{"formula": "ScP", "sg": "Cmcm", "case": "neutral vacant Sc site (VSc), scandium-rich environment", "xc": "ML-DFT (r2SCAN)", "unrelaxed E_form [eV]": 6}
{"formula": "Sc₂CuTeO₆", "sg": "I4/m", "case": "neutral vacant O site (VO), oxygen-rich environment", "xc": "ML-DFT (r2SCAN)", "unrelaxed E_form [eV]": 3.6}
{"formula": "Li₂PaPNCl₁₇", "sg": "P2₁/c", "case": "neutral vacant N site (VN), nitrogen-rich environment", "xc": "ML-r2SCAN+rVV10", "unrelaxed E_form [eV]": 3.5}
{"formula": "TaMn₂SbPt₁₆", "sg": "P4bm", "case": "neutral vacant Pt site (VPt), platinum-rich environment", "xc": "ML-DFT (r2SCAN)", "unrelaxed E_form [eV]": 1.0}